Calculated results with some random noise added

{"compound": "HfO2", "space_group": "Pca21", "system": "Al on Hf's site next to Sc on Hf's site", "method": "approximate HSE", "remark": "the host may rearrange around Al_Hf–Sc_Hf(0)", "(0/-2) charge transition level above the VBM [eV]": 1.21}
{"compound": "alpha-quartz SiO₂", "space_group": "P3₂21, #154", "system": "Al_{Si}-Ge_{Si} pair", "method": "approximate HSE", "(+1/0) charge transition level above the VBM [eV]": -0.41}
{"compound": "hafnium zirconium oxide HfZrO₄", "space_group": "Pc, #7", "system": "C_{O}-N_{O} pair, ordered alloy structure", "method": "approximate HSE", "remark": "a level of C_O–N_O may be missing", "(-1/-3) charge transition level above the VBM [eV]": 3.72}
{"compound": "β-Ga2O3", "space_group": "C2/m", "system": "In on Ga's site next to interstitial Ga", "method": "approximate HSE", "(+3/+1) charge transition level above the VBM [eV]": 3.31}